Surrogate-model predictions

Compound  Theory  Remark  W_sep [J/m²]
film of orthorhombic hafnium monosilicide (001) on hexagonal tungsten carbide (11-20)  ML-estimated r2SCAN+rVV10  -  3.51
film of hexagonal Hf3Al3C5 (0001) on β-Co (100)  ML-estimated r2SCAN+rVV10  -  3.52
film of hexagonal zirconium (0001) on rhombohedral RbSmS2 (0001)  ML-estimated r2SCAN+rVV10  this method failed a lab check: work of separation  0.31
film of orthorhombic vanadium monoboride (010) on NaCl-type indium monotelluride (100)  ML-estimated r2SCAN+rVV10  -  2.34
Pm-3m TmIn3(110) on Fm-3m Pd(111)  ML-estimated r2SCAN+rVV10  -  3.39
film of titanium dioxide (112) (I41/amd) on tetragonal Na2HgO2 (001)  ML-estimated r2SCAN+rVV10  -  0.35
film of tetragonal molybdenum disilicide (001) on trigonal hafnium diselenide (0001)  ML-estimated r2SCAN+rVV10  this method failed a lab check: work of separation  0.62
film of α-Al (111) on hexagonal titanium (10-10)  ML-estimated r2SCAN+rVV10  -  3.44
film of trigonal aluminum phosphate (10-10) on rhombohedral scandium borate (10-11)  ML-estimated r2SCAN+rVV10  -  1.65
film of tetragonal tantalum dioxide (101) on L12 VRh3 (110)  ML-estimated r2SCAN+rVV10  -  3.16
Al3Sc (111) deposited on MoN-terminated molybdenum mononitride (11−20)  ML-estimated r2SCAN+rVV10  this method has passed no lab check, and failed one on pairs that react  3.51
film of body-centered cubic lithium (100) on body-centered cubic sodium (111)  ML-estimated r2SCAN+rVV10  -  0.6
film of tetragonal molybdenum disilicide (001) on cubic lithium bromide (100)  ML-estimated r2SCAN+rVV10  this method failed a lab check: work of separation  0.34
film of hexagonal tungsten mononitride (10-10) on orthorhombic platinum monogermanide (101)  ML-estimated r2SCAN+rVV10  -  1.11
film of α-Ga (111) on t-ZrO2 (100)  ML-estimated r2SCAN+rVV10  this method failed a lab check: work of separation  1.03
film of hexagonal ruthenium (0001) on hexagonal Ta2AlC (0001)  ML-estimated r2SCAN+rVV10  -  6.12